Properties predicted by machine learning for possibly hypothetical materials (not first-principles results)

With ML-r2SCAN+rVV10, we obtain for ML MoSe2/NiTe2 an unrelaxed W_sep of 0.30 J/m².